Machine-learning estimates, not calculations

crystal & functional & remark & result \\
\hline
cubic ZrB$_{12}$(111)/cubic LaB$_6$(111) junction & surrogate r²SCAN+rVV10 & - & ideal work of separation (W$_{sep}$) 3.68 J/m2 \\
cubic La(111)/WC-type MoP(10$\bar{1}$1) junction & surrogate r²SCAN+rVV10 & - & ideal work of separation (W$_{sep}$) 3.21 J/m2 \\
hexagonal Ru$_2$B$_3$(10$\bar{1}$1)/spinel ZnCr$_2$O$_4$(100) junction & surrogate r²SCAN+rVV10 & this method failed a lab check: work of separation & ideal work of separation (W$_{sep}$) 2.73 J/m2 \\
P63/mmc Ru(10-11) on P4/mmm NbRu(110) & surrogate r²SCAN+rVV10 & - & ideal work of separation (W$_{sep}$) 5.54 J/m2 \\
hexagonal Hf(10$\bar{1}$0)/marcasite-type CuSe$_2$(010) junction & surrogate r²SCAN+rVV10 & - & ideal work of separation (W$_{sep}$) 4.33 J/m2 \\
tetragonal AgIn$_5$Se$_8$(001)/tetragonal LaOCl(001) junction & surrogate r²SCAN+rVV10 & - & ideal work of separation (W$_{sep}$) 0.42 J/m2 \\
SrSnO$_3$(001)–Na(110) interface & surrogate r²SCAN+rVV10 & this method failed a lab check: a work of adhesion's change between two substrates & separation work 1.7 J/m2 \\
orthorhombic RuB$_2$(100)/orthorhombic RbO(001) junction & surrogate r²SCAN+rVV10 & this method failed a lab check: work of separation & ideal work of separation (W$_{sep}$) 0.45 J/m2 \\
tetragonal V$_8$N(110)/cubic FeRh(100) junction & surrogate r²SCAN+rVV10 & - & ideal work of separation (W$_{sep}$) 4.92 J/m2 \\
Bi$_2$O$_3$($\bar{1}$01)–Co(0001) interface & surrogate r²SCAN+rVV10 & this method failed a lab check: a work of adhesion's change between two substrates & separation work 1.16 J/m2 \\
C54-type TiSi$_2$(001)–Pd(111) interface & surrogate r²SCAN+rVV10 & this method has passed no lab check, and failed one on pairs that react & separation work 4.27 J/m2 \\
δ-NbN(100)/hexagonal SrPd$_5$(10$\bar{1}$0) junction & surrogate r²SCAN+rVV10 & - & ideal work of separation (W$_{sep}$) 2.79 J/m2 \\
OsB$_2$(110)–TiAl(101) interface & surrogate r²SCAN+rVV10 & this method has passed no lab check, and failed one on pairs that react & separation work 4.27 J/m2 \\
cubic SrPd$_2$(111)/tetragonal Hf$_2$Ge(112) junction & surrogate r²SCAN+rVV10 & - & ideal work of separation (W$_{sep}$) 3.04 J/m2 \\
bcc Nb(110)/fcc Ni(111) junction & surrogate r²SCAN+rVV10 & - & ideal work of separation (W$_{sep}$) 4.81 J/m2 \\
P-6m2 MoP(0001) on Im-3m K(111) & surrogate r²SCAN+rVV10 & - & ideal work of separation (W$_{sep}$) 1.61 J/m2 \\
L12 Ni$_3$Si(111)/trigonal HfSe$_2$(0001) junction & surrogate r²SCAN+rVV10 & this method failed a lab check: work of separation & ideal work of separation (W$_{sep}$) 0.87 J/m2 \\
tetragonal Ag$_2$BaGeS$_4$(001)/tetragonal Ba$_2$HfS$_4$(001) junction & surrogate r²SCAN+rVV10 & - & ideal work of separation (W$_{sep}$) 0.59 J/m2 \\
delafossite PtCoO$_2$(01$\bar{1}$2)/orthorhombic IrSi(010) junction & surrogate r²SCAN+rVV10 & - & ideal work of separation (W$_{sep}$) 3.28 J/m2 \\
P63/mmc Ti(10-10) on R-3m MoB2(10-11) & surrogate r²SCAN+rVV10 & - & ideal work of separation (W$_{sep}$) 6.12 J/m2 \\
V(110) on N-ended TaN(10−12) (tungsten carbide structure) & surrogate r²SCAN+rVV10 & this method has passed no lab check, and failed one on pairs that react & separation work 4.43 J/m2 \\
trigonal SiTe$_2$(0001)/tetragonal Nb$_5$Se$_4$(100) junction & surrogate r²SCAN+rVV10 & - & ideal work of separation (W$_{sep}$) 0.37 J/m2 \\
monoclinic Hf$_2$Te(100)/tetragonal Mo$_5$Si$_3$(100) junction & surrogate r²SCAN+rVV10 & - & ideal work of separation (W$_{sep}$) 2.77 J/m2 \\
cubic ScSe(100)/anti-ThCr2Si2-type La$_2$BiO$_2$(101) junction & surrogate r²SCAN+rVV10 & - & ideal work of separation (W$_{sep}$) 1.19 J/m2 \\
R-3 La4Ti3O12(0001) on Pnma SrCaSi(001) & surrogate r²SCAN+rVV10 & - & ideal work of separation (W$_{sep}$) 1.07 J/m2 \\
cubic CoSi$_2$(111)/hexagonal InGaO$_3$(0001) junction & surrogate r²SCAN+rVV10 & this method failed a lab check: work of separation & ideal work of separation (W$_{sep}$) 1.8 J/m2 \\
orthorhombic BiTi$_8$O$_7$(010)/rhombohedral LaCuO$_2$(01$\bar{1}$2) junction & surrogate r²SCAN+rVV10 & this method failed a lab check: work of separation & ideal work of separation (W$_{sep}$) 1.26 J/m2 \\
B2 TiRe(111)/B2 PrMg(111) junction & surrogate r²SCAN+rVV10 & - & ideal work of separation (W$_{sep}$) 3.56 J/m2 \\
tetragonal Ti$_5$Si$_4$(101)/cubic HfRu(110) junction & surrogate r²SCAN+rVV10 & - & ideal work of separation (W$_{sep}$) 3.83 J/m2 \\
Ti-terminated Ti$_2$SC(0001)–TiN(001) interface & surrogate r²SCAN+rVV10 & this method has passed no lab check, and failed one on pairs that react & separation work 2.83 J/m2 \\
cubic MgPd(110)/β′-NbRu(101) junction & surrogate r²SCAN+rVV10 & - & ideal work of separation (W$_{sep}$) 3.61 J/m2 \\
fcc Ag(111)/tetragonal Ta$_2$B(101) junction & surrogate r²SCAN+rVV10 & - & ideal work of separation (W$_{sep}$) 2.73 J/m2 \\